formula, symmetry, system, functional, remark, result
trigonal La2Cu2O5, "P-3m1, no. 164", -, ML-r²SCAN+U and HSE06, -, static dielectric constant 18
monoclinic bismuth scandate, -, "V_Bi^0 center, at the Bi-rich extreme", ML-r2SCAN, -, E_f 6.0 eV
tetragonal Ca2AgSi3 (110), "I-42d, no. 122", -, ML-r2SCAN, -, E_ads(H) from r2SCAN -0.6 eV
rhombohedral TlZn2(BO3)Cl2, "R32, no. 155", -, ML-r2SCAN, -, mh 2.7 m0
La3Si on amorphous Al2O3, -, -, ML-r2SCAN, a learned potential made the glass, work of separation with slabs frozen at the interface geometry 3.0 J/m2
monolayer HfS2 on AuIn2(111), -, -, ML-r²SCAN+rVV10, -, unrelaxed interfacial cleavage energy 0.5 J/m2
amorphous Si0.64Ge0.26Ca0.1O1.9, -, -, ML-r2SCAN, a learned potential made the glass, static dielectric constant 5.2
tetragonal Cs2CaTa2O7, "I4/mmm, no. 139", -, ML-r²SCAN+rVV10, -, estimated VBM–CBM gap 2.6 eV
"ZnS–GaAs1−xPx (x = 0.0625) heterointerface, pseudomorphic on Ge(110)", -, -, ML-HSE06 + SOC, this method failed a lab check, valence band discontinuity ΔEv (positive if higher in ZnS) -1.4 eV
TiNb3Te6, P6322, -, ML-HSE06, -, estimated VBM–CBM gap 0.0 eV
N dissolved in Au at 600 K, -, -, ML-r2SCAN, -, grain boundary segregation free energy -0.3 eV
Ca2ScMgPbBi, R3m, -, ML-HSE06, -, estimated VBM–CBM gap 0.0 eV
triclinic AlHTe, "P1, no. 1", -, ML-HSE06, -, estimated VBM–CBM gap 2.7 eV
cubic MgPd(111)/orthorhombic PtO2(110), -, -, ML-r²SCAN+rVV10, this method failed a lab check, work of separation 3.5 J/m2
orthorhombic Sr3CrGe2Sb3O13, "Pbca, no. 61", -, ML-r²SCAN+rVV10, -, shear modulus 39 GPa
K2Zn2ZrS5, C2/m, -, ML-r2SCAN, -, incompressibility 36 GPa
RbAg4Ge3, P4/mmm, -, ML-r²SCAN+rVV10, -, formation energy 0.1 eV per atom
rock-salt KI(100)/orthorhombic InI(001), -, -, ML-r²SCAN+rVV10 with HSE06 band edges, -, valence band discontinuity ΔEv (positive if higher in KI) -1.5 eV
amorphous Si0.66Al0.29Mg0.05O1.8, -, -, ML-r2SCAN, a learned potential made the glass, static dielectric constant 4.9
rhombohedral Pb4Ti3TeO13, "R3m, no. 160", Ga_i center, "an ML model of the study of a defect (r²SCAN, against HSE06's band edges)", further charges may be stable, defect formation enthalpy at mid-gap EF under the growth conditions most favourable to the defect 1.2 eV
amorphous Ge0.53Te0.47, -, -, ML-r²SCAN+D3, a learned potential made the glass, form. energy 0.1 eV per atom
"crystalline Nb3TiN4/HfSiO4 interface, with 2 O/nm² at the interface", -, -, ML-r2SCAN, a learned potential made the glass; this method failed a lab check, effective work function of the metal on the dielectric 4.8 eV
cubic Si(110)/tetragonal CuInSe2(110), -, -, ML-r²SCAN+rVV10, this method failed a lab check, work of separation 1.9 J/m2
amorphous Sb0.62Si0.2Zn0.18, -, -, an ML model of a learned potential, -, mass density 5.2 g cm⁻³